Neural-network predictions for real and hypothetical materials (not simulated directly):

* HfSc/amorphous ZrO2 stack: ML-r²SCAN (remark: a learned potential made the glass; this method failed a lab check) effective work function 3.63 eV
* In2Cr(10-12) slab (space group No. 164): ML-r²SCAN surface energy 0.74 J/m2
* YTeSiS3 (space group No. 62): ML-r²SCAN hole mass 1.77 m_e
* Y3In3O11 (space group Pn-3), Y and In on each other's sites, charge: 0: ML-r²SCAN energy to exchange two nearby atoms 0.16 eV
* SnCaSr(100) slab (space group No. 62), from the bulk band edges: ML-r²SCAN ionization energy 2.27 eV
* CaNb2O4(010) [Pbcm]/GaP(100) [F-43m] junction: ML-r²SCAN+rVV10 with HSE06 band edges valence offset (film less substrate) 0.98 eV
* two-layer Au2Se: ML-r²SCAN+rVV10 (remark: this method failed a lab check) work of separation 0.372 J/m²
* LiGe2As2 (space group No. 6): ML-r²SCAN predicted band gap 0.59 eV
* a-SiO2/a-HfO2 heterostructure with a ternary oxide interlayer of 75 cation% Ra and 25 cation% Ga: ML-r²SCAN (remark: a learned potential made the glass; this method failed a lab check; the HfO2 is largely crystalline) threshold shift -0.905 V
* amorphous aluminum silicon oxynitride (Al0.62Si0.38O1.167N0.349): ML-r²SCAN (remark: a learned potential made the glass) static dielectric constant 7.7
* Nb2CuGe2O9 (space group C2/m): ML-HSE electronic permittivity 4.73
* MoScIr5 (space group No. 139): ML-r²SCAN shear modulus 169 GPa
* CuCaAs (space group No. 187): ML-revTPSS predicted band gap 0.00 eV
* CdBr2(0001) [P63mc] [4H polytype]/Ba2OTe(001) [P4/nmm] junction: ML-r²SCAN+rVV10 with HSE06 band edges valence offset (film less substrate) -3.33 eV
* PbSnO3 (space group P2/c), (11-1) surface, from the bulk band edges: ML-r²SCAN ionization energy 5.84 eV
* Rh2ZrHf (space group No. 63): ML-r²SCAN, quasi-harmonic to first order mean linear thermal expansion at 300 K by r2SCAN 7.7 10⁻⁶/K
* SmHf2Nb6 (space group P-4m2): ML-r²SCAN bulk modulus 123 GPa
* amorphous Si0.66Al0.24La0.1O1.83: ML-HSE (remark: a learned potential made the glass) predicted gap with tail states 5.71 eV
* Cr2Mo3O12 (space group R-3c): ML-r²SCAN+U shear modulus 30.5 GPa
* Pbam Pb3O4(110) on Ibam SiS2(100): ML-r²SCAN+rVV10 with HSE06 band edges valence offset (film less substrate) 1.40 eV
* Al2SiSe (space group No. 122), selenium antisite on the aluminum site: ML-HSE (remark: further charges may be stable) transition level above valence band (0/-1) 0.85 eV
* Chevrel-phase Mo6SnSe8, neutral selenium-site vacancy, Se-rich: ML-r²SCAN+rVV10 defect formation energy 2.55 eV
* film of SrMg2Sb2(10-11) [P-3m1] on Ag3Sn(100) [Pmmn], coincidence cell 3: ML-r²SCAN+rVV10 (remark: this method failed a lab check) work of separation 0.91 J/m²
* RaHo2ThO12H12(10-11) slab (space group No. 174): ML-r²SCAN surface energy 0.53 J/m2
* MoGaCuO5 (space group No. 129): ML-r²SCAN energy of formation -1.65 eV/atom
* CdSrCl4 (space group No. 126): ML-r²SCAN+rVV10 bulk modulus 33.9 GPa
* ScYGeO5 (space group No. 55), Sc–Ge antisite pair, charge: 0: ML-r²SCAN energy to exchange two nearby atoms 1.40 eV
* Sn8SrBa7O24(110) slab (space group No. 107): ML-r²SCAN+U surface energy 1.39 J/m2
* CdKPO4 (space group No. 62): ML-r²SCAN hole mass 2.97 m_e
* C15H20O4S (space group No. 2), substitutional selenium impurity at the oxygen site: ML-r²SCAN with HSE06 band edges (remark: further charges may be stable) transition level above valence band (0/-1) 4.15 eV
* AuIr2Y5 (space group No. 140): ML-r²SCAN plasma frequency 2.22 eV
* Ni8ScP2 (space group No. 12), Sc–P antisite pair, charge: 0: ML-r²SCAN+rVV10 energy to exchange two nearby atoms 2.27 eV